README: all listed values are machine-learned estimates of what the stated method would give and should not be cited as calculations or measurements. Some random noise has been added.

Modelling one B atom in an interstitial position at the interface of Si(001) with an overlayer of amorphous Hf2La2O7 (remark: an idealized interface; a learned potential made the glass) with estimated r2SCAN, one finds that the best-site segregation energy (interface minus semiconductor interior) is -2.3 eV.
Estimated HSE06 binding energy for one Ti atom in an interstitial position and Sn substituting for Cu on neighbouring sites in Cu2O (remark: all defects neutral): about 0.5 eV.
The estimated HSE06 data give the interstitial binding energy (relative to the existing neutral cluster and a distant neutral interstitial, positive if bound) for one Fe atom in an interstitial position bound to a vacancy with three Sb on neighbouring lattice sites in Ge (Fd-3m) as about 2.2 eV.
Evaluating the defect-pair binding energy for one Li atom in an interstitial position taken up by a vacancy left by a missing Se atom in bulk 2H-WSe2 (remark: all defects neutral) with estimated HSE06 gives about 1.5 eV.
Result for Zr at an interstitial site sitting between the Sb (arsenic type) film and the Si(111) surface (remark: an idealized interface), estimated r2SCAN level, dopant segregation energy (best interface site relative to the semiconductor interior, negative if the interface is preferred): -2.28 eV.
Turning to interstitial N and substitutional vanadium on the Ge site on neighbouring sites in Ge, the estimated HSE06 binding energy (neutral pair relative to its separate neutral parts, positive if bound) amounts to 3.0 eV.
In the estimated r2SCAN description of substitutional C on the Si site placed at the TiNi2Ga-on-Si(111) interface (remark: an idealized interface), the interfacial dopant segregation energy is about 0.6 eV.
At the estimated HSE06 level, the pair binding energy for one Sc atom in an interstitial position in the first coordination shell of Nb substituting for Al in AlN (remark: all defects neutral) is -0.24 eV.
Estimated pair binding energy (energy of the isolated neutral defects minus that of the neutral pair) for the nearest-neighbour configuration of one Fe atom in an interstitial position and the Cu interstitial in zinc-blende GaAs (estimated HSE06): 0.8 eV.
As for WB on Si(001) with substitutional As at the interface (remark: an idealized interface), the segregation energy per atom (most stable interface position minus a position inside the semiconductor) with estimated r2SCAN comes out at about -1.15 eV.
The estimated r2SCAN prediction for the energy of segregation (dopant at the optimal interface site minus dopant in the semiconductor) of an interface between NbAu2 and Si(111) containing a single Co interstitial (remark: an idealized interface) is -1.6 eV.
The estimated r2SCAN value of the relaxed work of separation (cost per unit area of detaching the film, with the impurity on the more favourable face) for the Al(001)/B-ended AlB2(0001) (aluminium diboride structure) boundary decorated with 12.9 Zr atoms per square nanometre (remark: not checked against measurements) is about 2.83 J/m2.
Our estimated r2SCAN estimate of the interfacial segregation energy for N occupying one Si site placed at the Y3Au2 (relaxed from COD 2018283)-on-Si(001) interface (remark: an idealized interface) is -3.3 eV.
What does estimated r2SCAN give for the minimum segregation energy (interface minus semiconductor interior, at the most favourable site) of an extra Sc atom between lattice sites at the interface that Si(001) forms with Ir (remark: an idealized interface)? -3.9 eV.
